Values estimated by a neural network (not simulated directly).

ML-r2SCAN with HSE06 band edges run on ZrAl₃/diamond(111) Schottky junction (remark: this method failed a lab check) finished: electron barrier = 4.19 eV
ML-PBEsol run on Ca7YPd8 in Pmm2 finished: shear modulus = 24.7 GPa
ML-r2SCAN run on NbCrSn in Cm finished: shear modulus = 62 GPa
ML-HSE06 + spin-orbit coupling run on InₓAl₁₋ₓSb (x = 0.0625)/InAs interface grown on GaSb(110) (remark: this method failed a lab check) finished: hole barrier from the first layer into the second = 0.31 eV
ML-r2SCAN run on ZrAg₁₄Pt₇Rh₂ in #160 finished: formation energy = -0.11 eV/atom
ML-r2SCAN+rVV10 run on amorphous Sn61Hf31Mg8 oxide (remark: a learned potential made the glass) finished: formation energy = -2.43 eV/atom
ML-r2SCAN run on Pd₅CuAg₄ in #6 finished: bulk modulus = 146 GPa
an ML model of the study of adsorption in HSE06 (starting from r2SCAN+rVV10's structures) run on BaSr2CaSnSeS4 in Pmn21, (010) surface finished: adsorption energy of C by HSE06 = 4.80 eV
ML-r2SCAN+rVV10 run on P21/m TiS3(001) on I-42m Zr3GeO8(101) (remark: this method failed a lab check) finished: work of separation = 0.51 J/m²
ML-r2SCAN+rVV10 run on La₃GeS₂ in #71, (001) surface finished: work function = 2.16 eV
ML-r2SCAN+rVV10 run on amorphous As60Ti17Zr15Ta8 oxide (remark: a learned potential made the glass) finished: density = 4.45 g/cm³
ML-r2SCAN run on Sc2Cu2Si3 in Cmcm finished: predicted band gap = 0.00 eV